## tetragonal CsRbUO4 (I4mm, tetragonal)
ML-r2SCAN results
bulk modulus: 53 GPa

## orthorhombic Y6Sc6TeSeS24 (Imma, orthorhombic)
ML-r2SCAN results
bulk modulus: 70 GPa

## tetragonal CaOs2O6 (P42/mnm, tetragonal)
ML-r2SCAN results
bulk modulus: 205 GPa

## Zr4Si4As2SeO (Amm2)
ML-r2SCAN results
bulk modulus: 128 GPa

## monoclinic Th3MnGe2Se12 (Pm, monoclinic)
ML-r2SCAN+rVV10 results
bulk modulus: 41.0 GPa

## monoclinic Ba6Sr2Mg (C2/m, monoclinic)
ML-r2SCAN results
bulk modulus: 9.6 GPa

## rhombohedral CeV3(BO3)4 (R32, rhombohedral)
ML-r2SCAN+U results
bulk modulus: 180 GPa

## tetragonal GaCrSbO6 (P42nm, tetragonal)
ML-r2SCAN+U results
bulk modulus: 229 GPa

## trigonal Sc4Ni2Cu3 (P-3m1, trigonal)
ML-r2SCAN results
bulk modulus: 103 GPa

## cubic MoTc2Sn (Fm-3m, cubic)
ML-r2SCAN results
bulk modulus: 254 GPa

## tetragonal ScCrRh2 (P4/mmm, tetragonal)
ML-r2SCAN results
bulk modulus: 164 GPa

## Lu2RuCu3Si4 (P-4m2)
ML-r2SCAN results
bulk modulus: 140 GPa